A fitted model's guesses for possibly hypothetical materials:

When a-TiO$_{2}$-HfO$_{2}$-Al$_{2}$O$_{3}$ (molar ratio 76:19.8:4.2) is calculated with ML-r2SCAN (remark: a learned potential made the glass), the static dielectric constant is 25.9.
We ran ML-r2SCAN on a-Al$_{2}$O$_{3}$-SrO-SiO$_{2}$ (molar ratio 48.1:43:8.9) (remark: a learned potential made the glass) and found that its static dielectric constant is 9.2.
We ran ML-r2SCAN on a-Ta$_{2}$O$_{5}$-Sc$_{2}$O$_{3}$ (molar ratio 51:49) (remark: a learned potential made the glass) and found that its static dielectric constant is 20.1.
We ran ML-r2SCAN on a-Ga$_{2}$O$_{3}$-SnO$_{2}$ (molar ratio 70.9:29.1) (remark: a learned potential made the glass) and found that its static dielectric constant is 12.0.